Crystal & Symmetry & Method & Reflectance at 550 nm [%] \\
\hline
rhombohedral Ba2ZrAlSnGe3 & R-3 & ML-r2SCAN meta-GGA & 45.1 \\
cubic TaWMoFe & F-43m & ML-r2SCAN meta-GGA & 58.3 \\
Y4IrTe2Se & P2/m & ML-r²SCAN+rVV10 & 30.5 \\
orthorhombic CuCoTiSe4 & Imma & ML-r2SCAN meta-GGA & 40.8 \\
orthorhombic Mo4Zn3Ge & Fmm2 & ML-r2SCAN meta-GGA & 53.7 \\
hexagonal CeCuCd & P-62m & ML-r2SCAN meta-GGA & 57.3 \\
monoclinic Y2Au6GaAl & C2/m & ML-r2SCAN meta-GGA & 62.0 \\
LaRh3PtB & Cmcm & ML-r2SCAN meta-GGA & 56.1 \\
tetragonal CaPdGa2Mo4 & P4/mmm & ML-r2SCAN meta-GGA & 56.6 \\
trigonal AgB & P-3m1 & ML-r2SCAN meta-GGA & 60.5 \\
tetragonal Ir2AlGa & P4/mmm & ML-r2SCAN meta-GGA & 43.1 \\
ZrRhZn6 & P4/mmm & ML-r2SCAN meta-GGA & 49.4 \\
Ca3Co & Cmcm & ML-r2SCAN meta-GGA & 59.7 \\
VZn2Al2 & I4/mmm & ML-r2SCAN meta-GGA & 55.3 \\
orthorhombic Sc6Ir5 & Immm & ML-r2SCAN meta-GGA & 49.0 \\
tetragonal Zr10Mn3Fe8Co2Pd & P4/mmm & ML-r2SCAN meta-GGA & 51.4 \\